Estimates, from a fitted model

Table. ML-estimated band gap [electronvolts].
Sc$_{0.98}$Yb$_{0.02}$LaO$_{3}$: 5.82
CuGdS$_{4}$: 1.60
Mg(ErS$_{2}$)$_{2}$: 3.25
Ba$_{2}$V$_{0.6}$Ti$_{1.4}$O$_{7}$: 2.78
Li$_{2}$ZnGe$_{0.2}$Sn$_{0.8}$Se$_{4}$ (Pc, no. 7): 1.89
CsIO$_{6}$W: 3.66
Ti$_{1.99}$Al$_{0.01}$O$_{3}$: 0.23
Al0.97Ga0.03N: 5.98
MnCu2GeSe3S: 1.76
Sr3SbN0.9S0.1: 1.16
Sb$_{2}$S$_{0.5}$Se$_{2.5}$: 1.19
Co1.43Mn0.57Te3O8: 3.18
CoAg2S2: 0.77
Mn$_{2}$TeS (P6$_{3}$mc, no. 186): 2.45
Ba$_{1.98}$Ca$_{0.02}$NiWO$_{6}$: 3.21
LiSc3PbSe6: 1.25